Output of a DFT surrogate for known or invented materials

crystal, space group, case, theory, remark, result
triclinic nickel(II) nitrate (Ni(NO3)2), "P-1, No. 2", -, ML-r²SCAN, without LO-TO splitting, top optical phonon 1599 cm-1
tetragonal calcium selenogallate (CaGa2Se4), "P4_122, No. 91", -, ML-r²SCAN, -, hole mass 0.97 m_e
rhombohedral C1 F2 O3 Ra1 Zn1, "R-3, No. 148", -, ML-HSE, -, electronic permittivity 2.73
YNbO4, I41/a, Y on Nb's site, ML-HSE, further charges may be stable, transition level above valence band (+1/0) 0.96 eV
AlP/In0.4375Al0.1875Ga0.375P on GaP(001), -, -, ML-HSE06 with spin–orbit coupling, this method failed a lab check, hole barrier from the first layer into the second -0.64 eV
rhombohedral platinum tungsten fluoride (PtWF6), "R-3, No. 148", -, ML-r²SCAN, without LO-TO splitting, top optical phonon 626 cm-1
a-SiO2/a-HfO2 interface with Pm–Lu oxide interlayer (cation ratio 75:25), -, -, ML-r²SCAN, a learned potential made the glass; this method failed a lab check; the HfO2 is largely crystalline, threshold shift -0.476 V
monoclinic Ag2 Au3 Cu3 Sb8 Zn3, "P2/m, No. 10", -, ML-r²SCAN, -, plasma frequency 4.25 eV
Ti3O(PO4)3, P21/m, (011) surface, ML-r²SCAN+U, -, surface energy 0.94 J/m2
VO2F, Pnma, (021) surface, ML-r²SCAN+rVV10, -, surface energy 0.27 J/m2
monoclinic In3 O13 Pd2 Ru1 Sr2, "C2/m, No. 12", -, ML-r²SCAN and HSE06, -, static permittivity 13.4
orthorhombic N1 Nb1 O3 Ti1, "Imm2, No. 44", -, ML-r²SCAN, -, mean lattice thermal conductivity with one isotope of each element at 300 K by the Boltzmann equation in r2SCAN 8.3 W/(m K)
Zr3Sc5Al6GaO24, Cm, N on O's site, ML-r²SCAN with HSE06 band edges, further charges may be stable, transition level above valence band (0/-1) 2.01 eV
monoclinic magnesium zirconium telluride (MgZr2Te4), "P2/m, No. 10", "V_Te migration, path: the easiest", ML-r²SCAN+rVV10 on a learned potential's paths, -, migration barrier 1.31 eV
triclinic Ge2 Mg1 O5, "P-1, No. 2", substitutional Al on the Ge site, ML-r²SCAN with HSE06 band edges, further charges may be stable, transition level above valence band (0/-1) 1.59 eV
"CoPt(001) on a t-HfO2(001) substrate, fit 4", -, -, ML-r²SCAN+rVV10 with HSE06 band edges, this method failed a lab check, electron barrier 1.72 eV
"interface of In0.1875Al0.25Ga0.5625N with InAlN (In fraction 0.1875), pseudomorphic on ZnO(0001)", -, -, ML-HSE06 with spin–orbit coupling, this method failed a lab check, electron barrier from the first layer into the second 0.58 eV
Tl(0001) on BeAl2O4(100) (olivine structure), -, -, ML-r²SCAN+rVV10 with HSE06 band edges, -, electron barrier 4.76 eV
Se0.71Ge0.17As0.12 glass, -, -, ML-r²SCAN with HSE06's shift, a learned potential made the glass; this method failed a lab check, predicted Tauc gap 1.73 eV
monoclinic Sr-Hg-Bi compound SrHg2Bi2, "C2/m, No. 12", -, ML-G0W0 with spin-orbit coupling, -, predicted band gap 0.22 eV
"interface of In0.375Ga0.625As0.875Sb0.125 with In0.1875Al0.5Ga0.3125As0.25Sb0.75, pseudomorphic on In0.625Ga0.375As(001)", -, -, ML-HSE06 with spin–orbit coupling, this method failed a lab check, electron barrier from the first layer into the second 0.98 eV
TiSiO3, C2/m, -, ML-r²SCAN+U, -, predicted band gap 0.95 eV
1L phosphorene on a Ti2CCl2 electrode, -, -, ML-r²SCAN+rVV10 with HSE06 band edges, this method failed a lab check, electron barrier 0.81 eV
tetragonal Ti-Ru-Al compound TiRu5Al4, "P4/mmm, No. 123", -, ML-r²SCAN, without LO-TO splitting, top optical phonon 380 cm-1